Machine-learning estimates, not calculations

estimated HSE06 predicts that the nearest-neighbour pair of a single Cr atom replacing C and Na at a site normally held by Si in 4H-SiC has a reaction energy gain for Cr_C(+1) + Na_Si(-2) → Cr_C–Na_Si(-1) of 3.22 eV.